Q: What does ML-HSE06+SOC give for ZnCdSe (Zn fraction 0.1875)/InP, strained to Zn$_{0.25}$Cd$_{0.75}$Se (001) (remark: this method failed a lab check)?
A: The conduction band offset ΔE$_{c}$ (positive if lower in Zn$_{0.1875}$Cd$_{0.8125}$Se) is 0.17 eV.

Q: What does ML-HSE06+SOC give for InAlAs (In fraction 0.75)/Al$_{0.625}$Ga$_{0.375}$As$_{0.4375}$Sb$_{0.5625}$, strained to InP (001) (remark: this method failed a lab check)?
A: The conduction band offset ΔE$_{c}$ (positive if lower in In$_{0.75}$Al$_{0.25}$As) is 0.89 eV.

Q: What does ML-HSE06+SOC give for Zn$_{0.8125}$Cd$_{0.125}$Mg$_{0.0625}$S$_{0.3125}$Te$_{0.6875}$/InP, strained to GaAs (110) (remark: this method failed a lab check)?
A: The conduction band offset ΔE$_{c}$ (positive if lower in Zn$_{0.8125}$Cd$_{0.125}$Mg$_{0.0625}$S$_{0.3125}$Te$_{0.6875}$) is -0.41 eV.

Q: What does ML-HSE06+SOC give for Zn$_{0.5}$Mg$_{0.5}$Se$_{0.75}$Te$_{0.25}$/GaAsP (P fraction 0.1875), strained to GaAs (001) (remark: this method failed a lab check)?
A: The conduction band offset ΔE$_{c}$ (positive if lower in Zn$_{0.5}$Mg$_{0.5}$Se$_{0.75}$Te$_{0.25}$) is -0.21 eV.

Q: What does ML-HSE06+SOC give for In0.9375Ga0.0625As/In0.375Ga0.625As0.3125Sb0.6875 on InAs(001) (remark: this method failed a lab check)?
A: The conduction band offset ΔE$_{c}$ (positive if lower in In$_{0.9375}$Ga$_{0.0625}$As) is 0.50 eV.

Q: What does ML-HSE06+SOC give for AlGaSb (Al fraction 0.5625)/In$_{0.75}$Al$_{0.25}$As$_{0.75}$Sb$_{0.25}$, strained to AlSb (001) (remark: this method failed a lab check)?
A: The conduction band offset ΔE$_{c}$ (positive if lower in Al$_{0.5625}$Ga$_{0.4375}$Sb) is -0.97 eV.

Q: What does ML-HSE06+SOC give for Zn$_{0.75}$Mg$_{0.25}$Se$_{0.25}$Te$_{0.75}$/HgCdSe (Hg fraction 0.0625), strained to InP (001) (remark: this method failed a lab check)?
A: The conduction band offset ΔE$_{c}$ (positive if lower in Zn$_{0.75}$Mg$_{0.25}$Se$_{0.25}$Te$_{0.75}$) is -1.34 eV.

Task: estimate the ML-HSE06+SOC result for Cd$_{0.8125}$Mg$_{0.1875}$S$_{0.125}$Te$_{0.875}$/ZnMgTe (Zn fraction 0.125), strained to CdTe (001) (remark: this method failed a lab check).
Answer: conduction band offset ΔE$_{c}$ (positive if lower in Cd$_{0.8125}$Mg$_{0.1875}$S$_{0.125}$Te$_{0.875}$) 0.90 eV

Task: estimate the ML-HSE06+SOC result for In$_{0.9375}$Al$_{0.0625}$As$_{0.1875}$P$_{0.8125}$/Cd$_{0.1875}$Mg$_{0.8125}$S$_{0.5625}$Se$_{0.4375}$, strained to InP (001) (remark: this method failed a lab check).
Answer: conduction band offset ΔE$_{c}$ (positive if lower in In$_{0.9375}$Al$_{0.0625}$As$_{0.1875}$P$_{0.8125}$) 0.59 eV

Task: estimate the ML-HSE06+SOC result for Al$_{0.8125}$Ga$_{0.1875}$As$_{0.75}$Sb$_{0.25}$/In$_{0.4375}$Ga$_{0.5625}$As$_{0.8125}$Sb$_{0.1875}$, strained to InAs (001) (remark: this method failed a lab check).
Answer: conduction band offset ΔE$_{c}$ (positive if lower in Al$_{0.8125}$Ga$_{0.1875}$As$_{0.75}$Sb$_{0.25}$) -0.78 eV

Q: What does ML-HSE06+SOC give for In$_{0.0625}$Al$_{0.9375}$As$_{0.8125}$P$_{0.1875}$/AlAs, strained to InP (001) (remark: this method failed a lab check)?
A: The conduction band offset ΔE$_{c}$ (positive if lower in In$_{0.0625}$Al$_{0.9375}$As$_{0.8125}$P$_{0.1875}$) is 0.05 eV.

Task: estimate the ML-HSE06+SOC result for In$_{0.125}$Al$_{0.4375}$Ga$_{0.4375}$N/AlGaN (Al fraction 0.1875), strained to GaN (10$\bar{1}$0) (remark: this method failed a lab check).
Answer: conduction band offset ΔE$_{c}$ (positive if lower in In$_{0.125}$Al$_{0.4375}$Ga$_{0.4375}$N) 0.09 eV

Q: What does ML-HSE06+SOC give for AlP/ZnSTe (Te fraction 0.8125), strained to InP (001) (remark: this method failed a lab check)?
A: The conduction band offset ΔE$_{c}$ (positive if lower in AlP) is 0.75 eV.

Task: estimate the ML-HSE06+SOC result for AlSb/AlAs, strained to GaAs$_{0.1875}$Sb$_{0.8125}$ (001) (remark: this method failed a lab check).
Answer: conduction band offset ΔE$_{c}$ (positive if lower in AlSb) -0.50 eV

Task: estimate the ML-HSE06+SOC result for MgTe/HgCdTe (Hg fraction 0.6875), strained to Zn$_{0.25}$Cd$_{0.75}$Se (001) (remark: this method failed a lab check).
Answer: conduction band offset ΔE$_{c}$ (positive if lower in MgTe) -1.46 eV

Q: What does ML-HSE06+SOC give for MgZnO (Mg fraction 0.0625)/InGaN (In fraction 0.125), strained to ZnO (10$\bar{1}$0) (remark: this method failed a lab check)?
A: The conduction band offset ΔE$_{c}$ (positive if lower in Mg$_{0.0625}$Zn$_{0.9375}$O) is -0.09 eV.

Q: What does ML-HSE06+SOC give for InP/In$_{0.375}$Ga$_{0.625}$As$_{0.75}$Sb$_{0.25}$, strained to GaAs (001) (remark: this method failed a lab check)?
A: The conduction band offset ΔE$_{c}$ (positive if lower in InP) is -0.08 eV.

Q: What does ML-HSE06+SOC give for InGaAs (In fraction 0.9375)/MgSeTe (Te fraction 0.0625), strained to GaSb (110) (remark: this method failed a lab check)?
A: The conduction band offset ΔE$_{c}$ (positive if lower in In$_{0.9375}$Ga$_{0.0625}$As) is 1.27 eV.

Q: What does ML-HSE06+SOC give for GaAsP (P fraction 0.0625)/GaAsSb (Sb fraction 0.375), strained to In$_{0.25}$Al$_{0.75}$As (110) (remark: this method failed a lab check)?
A: The conduction band offset ΔE$_{c}$ (positive if lower in GaAs$_{0.9375}$P$_{0.0625}$) is 0.24 eV.

Task: estimate the ML-HSE06+SOC result for InGaAs (In fraction 0.3125)/Al$_{0.25}$Ga$_{0.75}$As$_{0.4375}$Sb$_{0.5625}$, strained to GaAs (110) (remark: this method failed a lab check).
Answer: conduction band offset ΔE$_{c}$ (positive if lower in In$_{0.3125}$Ga$_{0.6875}$As) 0.36 eV

Task: estimate the ML-HSE06+SOC result for AlGaAs (Al fraction 0.1875)/GaAs, strained to Ge (110) (remark: this method failed a lab check).
Answer: conduction band offset ΔE$_{c}$ (positive if lower in Al$_{0.1875}$Ga$_{0.8125}$As) -0.12 eV

Q: What does ML-HSE06+SOC give for InGaAs (In fraction 0.375)/In$_{0.8125}$Al$_{0.1875}$As$_{0.0625}$P$_{0.9375}$, strained to InP (001) (remark: this method failed a lab check)?
A: The conduction band offset ΔE$_{c}$ (positive if lower in In$_{0.375}$Ga$_{0.625}$As) is 0.51 eV.

Task: estimate the ML-HSE06+SOC result for MgS/SiSn (Sn fraction 0.0625), strained to Si$_{0.3125}$Ge$_{0.6875}$ (001) (remark: this method failed a lab check).
Answer: conduction band offset ΔE$_{c}$ (positive if lower in MgS) -0.73 eV

Q: What does ML-HSE06+SOC give for In0.5Al0.125Ga0.375As/In0.3125Al0.6875As0.625P0.375 on In0.375Ga0.625As(001) (remark: this method failed a lab check)?
A: The conduction band offset ΔE$_{c}$ (positive if lower in In$_{0.5}$Al$_{0.125}$Ga$_{0.375}$As) is 0.55 eV.

Q: What does ML-HSE06+SOC give for InGaAs (In fraction 0.125)/Al$_{0.6875}$Ga$_{0.3125}$As$_{0.5}$Sb$_{0.5}$, strained to GaSb (001) (remark: this method failed a lab check)?
A: The conduction band offset ΔE$_{c}$ (positive if lower in In$_{0.125}$Ga$_{0.875}$As) is 0.98 eV.

Task: estimate the ML-HSE06+SOC result for SiGe (Ge fraction 0.625)/AlGaAs (Al fraction 0.25), strained to Si$_{0.21875}$Ge$_{0.78125}$ (001) (remark: this method failed a lab check).
Answer: conduction band offset ΔE$_{c}$ (positive if lower in Si$_{0.375}$Ge$_{0.625}$) 0.24 eV

Q: What does ML-HSE06+SOC give for Hg$_{0.5625}$Cd$_{0.375}$Mg$_{0.0625}$S/Al$_{0.75}$Ga$_{0.25}$As$_{0.75}$Sb$_{0.25}$, strained to GaAs (110) (remark: this method failed a lab check)?
A: The conduction band offset ΔE$_{c}$ (positive if lower in Hg$_{0.5625}$Cd$_{0.375}$Mg$_{0.0625}$S) is 1.15 eV.

Q: What does ML-HSE06+SOC give for GaAsSb (Sb fraction 0.75)/InAlAs (In fraction 0.125), strained to GaP$_{0.5625}$Sb$_{0.4375}$ (001) (remark: this method failed a lab check)?
A: The conduction band offset ΔE$_{c}$ (positive if lower in GaAs$_{0.25}$Sb$_{0.75}$) is -0.05 eV.

Q: What does ML-HSE06+SOC give for InAs/In0.6875Ga0.3125As0.5P0.5 on Ge(110) (remark: this method failed a lab check)?
A: The conduction band offset ΔE$_{c}$ (positive if lower in InAs) is 0.38 eV.

Task: estimate the ML-HSE06+SOC result for Zn$_{0.75}$Mg$_{0.25}$Se$_{0.25}$Te$_{0.75}$/Al$_{0.8125}$Ga$_{0.1875}$As$_{0.625}$Sb$_{0.375}$, strained to InP (001) (remark: this method failed a lab check).
Answer: conduction band offset ΔE$_{c}$ (positive if lower in Zn$_{0.75}$Mg$_{0.25}$Se$_{0.25}$Te$_{0.75}$) -0.08 eV

Task: estimate the ML-HSE06+SOC result for AlP0.8125Sb0.1875/ZnSe on GaAs(110) (remark: this method failed a lab check).
Answer: conduction band offset ΔE$_{c}$ (positive if lower in AlP$_{0.8125}$Sb$_{0.1875}$) 0.06 eV

Q: What does ML-HSE06+SOC give for GaAsSb (Sb fraction 0.4375)/In$_{0.1875}$Al$_{0.0625}$Ga$_{0.75}$As, strained to Ge (110) (remark: this method failed a lab check)?
A: The conduction band offset ΔE$_{c}$ (positive if lower in GaAs$_{0.5625}$Sb$_{0.4375}$) is -0.15 eV.